Estimates, from a fitted model

Columns: ML-estimated elastic constant c12 [GPa]; ML-estimated volume per atom [Å³/atom]
InSbSe4: 19.1 26.5
Hf0.9Y0.1O1.909: 146 11.62
F16Rb3Sm3Ti: 27.8 15.97
Cl2O: 6.2 22.5
Al0.8Ga0.0632Co6.2568W0.88: 171 11.56
Hf0.2Lu0.8: 37.5 27.7
Sr3In3NbGe2O14: 67 14.14
Ge3Pd: 64 17.63
CS3Zn: 27.0 19.49
ErCo3.7Ga1.3: 99 14.10
B2Fe2OTb: 114 10.89
MnO8Sb2Sn: 104 11.79
Pt0.79Rh0.21: 221 14.77
Nb0.1Mo0.9: 156 15.72
AgBiBr6Rb2: 18.4 35.2
Cs3O3P (I4cm, no. 108): 13.2 24.9
GaV0.99S0.01 (P63mc, no. 186): 100 14.49
Pt2Sc2Sn: 106 18.63
B4O24Si3Zn12: 101 11.19
ClF6Na2Rb: 14.9 15.61
AlMg6PSb4: 35.0 25.9
SiPd4: 153 14.31
Cs3Be2Cl7: 8.1 30.1
Cu0.94Au0.06: 123 12.08
Si0.98Sn0.02: 59 20.4
Al0.024In0.776Co6.32W0.88: 150 12.24
Zn3Mo2Se7: 30.4 22.5
Cd2Sn: 36.7 25.5
Ta0.95W0.05 (Im-3m, no. 229): 161 17.92
Fe2.925Ca0.081Mg0.069Al1.9Ti0.75Si2.25O12 (Ia-3d, no. 230): 116 9.79
Zn0.8Cu1.2: 106 12.64